Properties predicted by machine learning for possibly hypothetical materials

RbDyPbBr<sub>6</sub> (space group P312) by ML-r2SCAN+rVV10 shifted to the HSE06 gap → Abbe number 22
SrTaF7 (space group P21/m) by ML-r2SCAN shifted to the HSE06 gap → Abbe number 81
NaRbZn<sub>2</sub>F<sub>6</sub> (space group C2/c) by ML-r2SCAN shifted to the HSE06 gap → Abbe number 84
Rb<sub>2</sub>PbCl<sub>4</sub>F<sub>2</sub> (space group P1) by ML-r2SCAN+rVV10 shifted to the HSE06 gap → Abbe number 18
CaCoRhO<sub>4</sub> (space group Pnma) by ML-r2SCAN+U shifted to the HSE06 gap → Abbe number 9
C<sub>8</sub>H<sub>9</sub>CrNO<sub>6</sub> (space group P-1) by ML-r2SCAN+rVV10 shifted to the HSE06 gap → Abbe number 16
RaNi(SeO3)2 (space group Pnma) by ML-r2SCAN+U shifted to the HSE06 gap → Abbe number 38
Sr2PCl (space group R-3m) by ML-r2SCAN shifted to the HSE06 gap → Abbe number 7
PdTi5Si12O36 (space group C2) by ML-r2SCAN shifted to the HSE06 gap → Abbe number 20
Rb2LiRuCl6 (space group P-3m1) by ML-r2SCAN+rVV10 shifted to the HSE06 gap → Abbe number 18
Mg<sub>2</sub>Zn<sub>3</sub>SeS<sub>4</sub> (space group I-4m2) by ML-r2SCAN shifted to the HSE06 gap → Abbe number 20
K<sub>6</sub>Ca<sub>4</sub>O(CO<sub>3</sub>)<sub>6</sub> (space group R-3) by ML-r2SCAN shifted to the HSE06 gap → Abbe number 66
LiCrF<sub>4</sub> (space group Pmna) by ML-r2SCAN+U shifted to the HSE06 gap → Abbe number 64
K<sub>3</sub>ZrVAs<sub>3</sub>O<sub>12</sub> (space group P-1) by ML-r2SCAN shifted to the HSE06 gap → Abbe number 37
CoFeCl<sub>6</sub> (space group P-1) by ML-r2SCAN+U shifted to the HSE06 gap → Abbe number 5.6
KCrF4 (space group P21/c) by ML-r2SCAN+U shifted to the HSE06 gap → Abbe number 67
FeIn(AlO<sub>3</sub>)<sub>2</sub> (space group R-3) by ML-r2SCAN+U shifted to the HSE06 gap → Abbe number 27
C<sub>14</sub>H<sub>17</sub>GaO<sub>3</sub> (space group P2<sub>1</sub>) by ML-r2SCAN+rVV10 shifted to the HSE06 gap → Abbe number 23
RaTiO<sub>3</sub> (space group R3m) by ML-r2SCAN shifted to the HSE06 gap → Abbe number 24
K2RuCl4F2 (space group C2/m, monoclinic) by ML-r2SCAN shifted to the HSE06 gap → Abbe number 17
Tl3GdBr6 (space group P-1, triclinic) by ML-r2SCAN+rVV10 shifted to the HSE06 gap → Abbe number 22
CsPb(HF2)3 (space group R-3) by ML-r2SCAN shifted to the HSE06 gap → Abbe number 51
HgCaP<sub>2</sub>O<sub>7</sub> (space group C2/c) by ML-r2SCAN shifted to the HSE06 gap → Abbe number 48
RbGeH<sub>2</sub> (space group C2) by ML-r2SCAN+rVV10 shifted to the HSE06 gap → Abbe number 8
SrYO3 (space group P1) by ML-r2SCAN shifted to the HSE06 gap → Abbe number 38
RbLiHgF4 (space group P21/m) by ML-r2SCAN shifted to the HSE06 gap → Abbe number 46
KAg<sub>3</sub>Zn<sub>2</sub>Cl<sub>8</sub> (space group Pmn2<sub>1</sub>) by ML-r2SCAN shifted to the HSE06 gap → Abbe number 36
NaBO<sub>2</sub> (space group C2/m) by ML-r2SCAN shifted to the HSE06 gap → Abbe number 75
PtCO3 (space group Pnma) by ML-r2SCAN shifted to the HSE06 gap → Abbe number 13
KLiCeO<sub>3</sub> (space group Cmcm) by ML-r2SCAN shifted to the HSE06 gap → Abbe number 25
TlMgHfI<sub>6</sub> (space group P-31c) by ML-r2SCAN+U+rVV10 shifted to the HSE06 gap → Abbe number 9
TlCu(SO4)Cl (space group P21/c) by ML-r2SCAN shifted to the HSE06 gap → Abbe number 20